Read every value below as a machine-learned estimate of what the stated method would give, not as a calculation or measurement. Some random noise has been added.

The short answer is that the ML-DFT-HSE06 E_b (neutral defects, positive if bound) for the Zn-Li pair (Zn_Ga–Li_i) in cubic GaAs is 2.10 eV.
We consider an interface holding boron at an areal density of 6.2 nm^-2 between molybdenum(110) and lanthanum oxyorthosilicate (1̄01) (X1 oxyorthosilicate structure) (remark: not checked against measurements), for which the ML-DFT-r2SCAN relaxed separation work (lower of the values for leaving the impurity on the film or on the substrate) is 0.8 J m⁻².
Modelling a complex of an interstitial Fe atom and a substitutional H impurity at the Ge site in zinc-blende Si0.5Ge0.5 (F-43m, long-range-ordered alloy) with ML-DFT-HSE06, one finds that the association energy for neutral defects (energy released on pairing) is about 3.6 eV.
Checked the ML-DFT-r2SCAN segregation energy per dopant atom for the TiAl₂ (relaxed from COD 1528043)/silicon(110) interface with a single aluminum interstitial (remark: an idealized interface) and got -2.3 eV.
For the total binding energy for a vacancy decorated with three Al and one Sb on adjacent substitutional sites in Ge (remark: all defects neutral), the ML-DFT-HSE06 value is about 2.93 eV.
For the Te2GaV cluster in diamond-cubic Ge (remark: all defects neutral), we find the ML-DFT-HSE06 total vacancy-dopant binding energy to be 5.24 eV.
For Fe_i-C_i in cuprite (Cu2O), the binding energy E_b (neutral defects, > 0 is attractive) at the ML-DFT-HSE06 level of theory is 2.49 eV.
The predicted binding energy of the added interstitial for the Cr_i defect held at a single Mg3V defect in diamond cubic Si (remark: all defects neutral), using ML-DFT-HSE06, is about 1.4 eV.
ML-DFT-r2SCAN puts the impurity-modified work of separation for the ruthenium(0001)/zirconia(1̄11) (baddeleyite structure) junction incorporating chlorine at a dose of 6.8e14 cm^-2 (remark: not checked against measurements) at 0.2 J m⁻².
